A fitted model's guesses for materials that may not exist (not simulated directly).

## tetragonal NaAsS$_2$ [I$\bar{4}$2d]
ML-r2SCAN and HSE06 results
high-frequency relative permittivity: 4.82